Estimated by a model fitted to DFT

- corundum (Al<sub>2</sub>O<sub>3</sub>), Li<sub>Al</sub>–Fe<sub>Al</sub> center: surrogate HSE binding energy (neutral defects, energy released on pairing) 1.25 eV
- ZnO, Zn<sub>i</sub>–V<sub>O</sub> center: estimated HSE binding energy (neutral defects, energy released on pairing) 0.85 eV
- ferroelectric orthorhombic HfO<sub>2</sub>, Li<sub>i</sub>–In<sub>Hf</sub> center: surrogate HSE binding energy (neutral defects, energy released on pairing) 5.39 eV
- 4H-SiC in P6<sub>3</sub>mc, no. 186, Mn<sub>i</sub>–O<sub>C</sub> center: estimated HSE (remark: shallow levels aren't counted) (+1/0) donor level above the valence band 2.37 eV
- beta-Ga<sub>2</sub>O<sub>3</sub>, N<sub>i</sub>–Lu<sub>Ga</sub> center: estimated HSE binding energy (neutral defects, energy released on pairing) 0.22 eV
- MgO, Ti<sub>Mg</sub>–P<sub>Mg</sub> center: ML-HSE (remark: shallow levels aren't counted) (+2/+1) double donor level below the conduction band 2.17 eV
- zinc-blende BN, Mn<sub>i</sub>–C<sub>N</sub> center: ML-HSE binding energy ((C<sub>N</sub>–Mn<sub>i</sub>)<sup>-1</sup> from C<sub>N</sub><sup>-1</sup> + Mn<sub>i</sub><sup>0</sup>, energy released on pairing) 0.52 eV
- Si, F<sub>i</sub>–Re<sub>Si</sub> center: ML-predicted HSE (remark: shallow levels aren't counted) (+1/0) donor level above the valence band 0.71 eV
- hexagonal La2O3 in P-3m1, Hf on La's site next to interstitial N: estimated HSE binding energy ((Hf<sub>La</sub>–N<sub>i</sub>)<sup>-1</sup> from Hf<sub>La</sub><sup>0</sup> + N<sub>i</sub><sup>-1</sup>, energy released on pairing) 0.7 eV
- m-ZrO<sub>2</sub>, Cr<sub>i</sub>–La<sub>Zr</sub> center: estimated HSE (remark: shallow levels aren't counted) (-1/-2) double acceptor level above the valence band 4.96 eV
- GaN, Cu<sub>Ga</sub>–Cd<sub>Ga</sub> center: estimated HSE (remark: shallow levels aren't counted) (-2/-3) triple acceptor level above the valence band 2.39 eV
- Sc<sub>2</sub>O<sub>3</sub> in Ia-3, no. 206, sulfur hopping between interstitial positions, bixbyite, charge state 0: surrogate r²SCAN migration barrier 1.39 eV
- quartz (SiO<sub>2</sub>) in P3<sub>2</sub>21, no. 154, Y<sub>Si</sub>–F<sub>O</sub> center: ML-predicted HSE binding energy ((F<sub>O</sub>–Y<sub>Si</sub>)<sup>-2</sup> from F<sub>O</sub><sup>-1</sup> + Y<sub>Si</sub><sup>-1</sup>, energy released on pairing) 0.12 eV
- cubic Y<sub>2</sub>O<sub>3</sub>, W<sub>Y</sub>–Sn<sub>Y</sub> center: estimated HSE binding energy ((Sn<sub>Y</sub>–W<sub>Y</sub>)<sup>+3</sup> from Sn<sub>Y</sub><sup>+1</sup> + W<sub>Y</sub><sup>+2</sup>, energy released on pairing) -0.04 eV
- Ge, Sn<sub>Ge</sub>–Si<sub>Ge</sub> center: ML-estimated HSE binding energy (Fermi level at the valence band maximum, energy released on pairing) 0.01 eV
- zircon (ZrSiO<sub>4</sub>), Ti<sub>Zr</sub>–Li<sub>Si</sub> center: ML-estimated HSE (remark: shallow levels aren't counted) (-1/-2) double acceptor level above the valence band 2.29 eV
- ZrHfO<sub>4</sub> in Pc, no. 7, Sc<sub>Hf</sub>–Lu<sub>Zr</sub> center, an ordered alloy: ML-HSE binding energy (neutral defects, energy released on pairing) 0.84 eV
- rutile TiO2 in P42/mnm, Ga on Ti's site next to Zr on Ti's site: ML-estimated HSE binding energy ((Ga<sub>Ti</sub>–Zr<sub>Ti</sub>)<sup>+1</sup> from Ga<sub>Ti</sub><sup>+1</sup> + Zr<sub>Ti</sub><sup>0</sup>, energy released on pairing) 0.04 eV